Surrogate-model predictions

estimated HSE06 run on hafnon, HfSiO4, complex of P occupying one Hf site and a single S atom replacing O at nearest-neighbour separation finished: binding energy (positive if they attract) (P_Hf(-3) + S_O(-2) → P_Hf–S_O(-5)) = 1.1 eV
ML-estimated HSE06 run on alpha-quartz SiO2, extra F atom between lattice sites adjacent to Y substituting for Si finished: binding energy (positive if they attract) (Y_Si(+1) + F_i(+1) → Y_Si–F_i(+2)) = 1.09 eV
ML-predicted HSE06 run on β-Ga2O3, Cu replacing a Ga atom paired with an extra, interstitial Fe atom finished: binding energy for Cu_Ga(-1) + Fe_i(+2) → Cu_Ga–Fe_i(+1) = 1.63 eV
ML-predicted HSE06 run on HfZrO4 (Pc), Y replacing a Hf atom beside P at an O site, an ordered alloy finished: binding energy in the neutral charge state = 2.5 eV
ML-predicted HSE06 run on monoclinic ZrO2, Y on Zr's site next to a vacancy of Zr finished: E_B (neutral) = 0.03 eV
surrogate HSE06 run on cubic Sc2O3 (Ia-3), nearest-neighbor pair of the Sc vacancy and a Sc vacancy finished: binding energy (positive if they attract) (v_Sc(0) + v_Sc(0) → v_Sc–v_Sc(0)) = 1.58 eV
ML-HSE06 run on wurtzite AlN, complex of lanthanum at an aluminum site and a chromium atom at an interstitial site finished: reaction energy gain for La_Al(0) + Cr_i(+3) → La_Al–Cr_i(+3) = 0.5 eV
ML-predicted HSE06 run on diamond, C_i-Fe_i complex finished: binding energy at E_F = mid-gap = 3.43 eV
ML-HSE06 run on Si-I, Se_Si-Mn_i complex finished: binding energy evaluated at the conduction band's bottom = 1.05 eV
ML-predicted HSE06 run on 4H-SiC, one Ga atom in place of a host Si atom with a single Sn atom replacing C as its nearest neighbour finished: complex binding energy, Ga_Si(-1) + Sn_C(0) → Ga_Si–Sn_C(-1) = -0.17 eV
ML-estimated HSE06 run on rutile SnO2 (P42/mnm), Sn interstitial beside Si in place of one Sn atom finished: binding energy (positive if they attract) (Si_Sn(0) + Sn_i(+4) → Si_Sn–Sn_i(+4)) = 1.7 eV
ML-predicted HSE06 run on monoclinic HfO2, nearest-neighbour pair of the C interstitial and Ni at an interstitial site finished: energy released by the reaction C_i(+4) + Ni_i(+1) → C_i–Ni_i(+5) = -0.86 eV
estimated HSE06 run on zinc-blende ZnTe, one Ti atom in place of a host Zn atom and a single Sn atom replacing Zn on neighbouring sites finished: binding energy at E_F = the conduction band's bottom = 0.11 eV
estimated HSE06 run on wurtzite GaN (P63mc), Be_Ga-N_i complex finished: association energy for Be_Ga(0) + N_i(+2) → Be_Ga–N_i(+2) = 2.75 eV
ML-estimated HSE06 run on hexagonal La2O3, Sc-on-La substitution next to substitutional In on the La site finished: stabilization energy of the pair in In_La(-2) + Sc_La(0) → In_La–Sc_La(-2) = 0.22 eV
ML-predicted HSE06 run on β-Si3N4, O_N substitution beside Al substituting for Si finished: binding energy (positive if they attract) (Al_Si(-1) + O_N(-1) → Al_Si–O_N(-2)) = -0.38 eV